Estimates from a network trained on simulations.

Formula & Space group & Case & Functional & Remark & Transition level ε(0/-1) measured from the VBM [eV] \\
\hline
MgCdSn2As4 & I-4 & In on Sn's site & ML-HSE06 & further charges may be stable & 0.01 \\
KBe$_{2}$(BO$_{3}$)Cl$_{2}$ & R32 & point defect Vac$_\text{Cl}$ & ML-HSE06 & further charges may be stable & 6.11 \\
LiInSn2P4 & P21 & P on Sn's site & ML-r2SCAN with HSE06 band edges & further charges may be stable & 1.52 \\
Mg$_{2}$CdZnS$_{4}$ & I$\bar{4}$2m & point defect Si$_\text{Cd}$ & ML-r2SCAN with HSE06 band edges & further charges may be stable & 3.53 \\
Ag$_{2}$GeTe$_{2}$S & Cmc2$_{1}$ & point defect Al$_\text{Ge}$ & ML-HSE06 & further charges may be stable & 0.07 \\
RbBS$_{3}$ & P2$_{1}$/c & point defect P$_\text{S}$ & ML-r2SCAN with HSE06 band edges & further charges may be stable & 1.30 \\
KNdTe$_{4}$ & P4/nbm & point defect Vac$_\text{K}$ & ML-r2SCAN with HSE06 band edges & further charges may be stable; 4f levels left out & 0.01 \\
Hg$_{3}$Ga$_{2}$S$_{6}$ & P2/m & point defect Hg$_\text{S}$ & ML-HSE06 & further charges may be stable & 1.84 \\
Sr$_{5}$(BO$_{3}$)$_{3}$F & Pnma & point defect Vac$_\text{O}$ & ML-HSE06 & further charges may be stable & 5.96 \\
calcium zirconate (CaZrO$_{3}$) & Pnma & point defect Fe$_\text{Zr}$ & ML-HSE06 & further charges may be stable & 1.33 \\
GaAl3P4 & P-43m & Mg on Ga's site & ML-r2SCAN with HSE06 band edges & further charges may be stable & 0.12 \\
Li$_{2}$ScIO$_{6}$ & R3 & point defect Zr$_\text{Sc}$ & ML-r2SCAN with HSE06 band edges & further charges may be stable & 3.56 \\
MgZrSe$_{2}$ & P6$_{3}$/mmc & point defect Zr$_\text{Se}$ & ML-HSE06 & further charges may be stable & 0.47 \\
Ce$_{2}$ThS$_{5}$ & Pnma & point defect Vac$_\text{Ce}$ & ML-r2SCAN with HSE06 band edges & further charges may be stable & 0.63 \\
CsRbSnSiTe4 & Pna21 & N on Te's site & ML-r2SCAN+rVV10 with HSE06 band edges & further charges may be stable & 0.42 \\
CsY$_{3}$ZrCu$_{2}$S$_{8}$ & Pban & point defect Vac$_\text{Cu}$ & ML-HSE06 & further charges may be stable & 0.09 \\
Pd4Pt2C3S18 & P21 & F on S's site & ML-r2SCAN+rVV10 with HSE06 band edges & further charges may be stable & 1.24 \\
SrMgP$_{3}$O$_{2}$N$_{5}$ & P2$_{1}$/c & point defect H$_\text{N}$ & ML-r2SCAN with HSE06 band edges & further charges may be stable & 3.64 \\
SrGe$_{6}$SN$_{8}$ & Imm2 & point defect Vac$_\text{N}$ & ML-HSE06 & further charges may be stable & 2.54 \\
SrLaMgTaO$_{6}$ & Pc & point defect Ti$_\text{Ta}$ & ML-HSE06 & further charges may be stable & 1.01 \\
GaAl$_{2}$N$_{3}$ & Cm & point defect Vac$_\text{Ga}$ & ML-HSE06 & further charges may be stable & 1.94 \\
zinc metatitanate (ZnTiO$_{3}$) & R3c & point defect Vac$_\text{O}$ & ML-HSE06 & further charges may be stable & 3.98 \\
CaCu$_{2}$O$_{3}$ & Pmmn & point defect Zn$_\text{Cu}$ & ML-HSE06 & further charges may be stable & 2.20 \\
Mg$_{5}$CdO$_{6}$ & C2/m & point defect N$_\text{O}$ & ML-HSE06 & further charges may be stable & 1.73 \\